# Values estimated by a neural network for known or invented materials (not first-principles results)

ML-DFT-r2SCAN run on Er2CdTe4 (Fd-3m) finished: vibrational free energy at 200 K = -23 meV atom⁻¹
ML-DFT-r2SCAN run on ZrLaSbO6 (P312) finished: vibrational free energy at 200 K = 53 meV atom⁻¹